Learned estimates of DFT results for real and hypothetical materials.

compound; space group; system; functional; remark; transition level ε(1+/0) measured from the VBM [eV]
ZnSnP14; Pnma; point defect S_P; ML-r²SCAN with HSE06 band edges; further charges may be stable; 1.43